Surrogate-model predictions

When Al on Zr's site next to interstitial N in monoclinic ZrO2 (space group P21/c) is calculated with ML-estimated HSE06 (remark: shallow levels aren't counted), the thermodynamic -2/-3 level above the valence band is 3.94 eV.
We ran estimated HSE06 on an extra, interstitial carbon atom next to a lithium interstitial in diamond cubic Si (remark: shallow levels aren't counted) and found that its transition level above valence band (+1/0) is 0.52 eV.
We ran ML-predicted HSE06 on a V_Si vacancy beside substitutional Nb on the Si sublattice in beta-Si3N4 (space group P63/m) (remark: shallow levels aren't counted) and found that its -3/-4 charge-state transition energy above the VBM is 4.96 eV.
When a nearest-neighbor pair of a Mn atom at an interstitial site and Ru replacing a C atom in 4H-SiC is calculated with estimated HSE06 (remark: shallow levels aren't counted), the 0/-1 charge-state transition energy above the VBM is 2.72 eV.
When Ag on Hf's site next to F on O's site in monoclinic HfO2 is calculated with estimated HSE06 (remark: shallow levels aren't counted), the thermodynamic +1/0 level above the valence band is 0.61 eV.
When substitutional W on the Sn site and substitutional Si on the Sn site side by side in litharge-type SnO is calculated with ML-estimated HSE06 (remark: shallow levels aren't counted), the +1/0 charge-state transition energy above the VBM is 0.59 eV.
When an extra, interstitial oxygen atom beside a molybdenum atom occupying a lanthanum site in hexagonal La2O3 is calculated with surrogate HSE06 (remark: shallow levels aren't counted), the position of the +3/+1 level above the VBM is 1.55 eV.
When the Si_Hf-F_i complex in HfZrO4 (space group Pc) (an ordered alloy) is calculated with estimated HSE06 (remark: shallow levels aren't counted), the -1/-3 level, VBM-referenced is 5.17 eV.